Estimates, from a fitted model

The ML-estimated band gap of Sn$_{5}$Zn$_{2}$Rb$_{4}$S$_{14}$ at room temperature is 3.29 eV.
At 300 K, Te$_{4}$Ca$_{3}$As$_{6}$O$_{24}$ has an ML-estimated band gap of 4.16 electron-volts.
Input parameters for Ba0.1Ca0.9Al2S4: ML-estimated band gap = 4.15 electron-volts
# room-temperature ML-estimated energy gap for Ag$_{3}$Er$_{2}$LiSe$_{5}$
value = '1.4 electron-volts'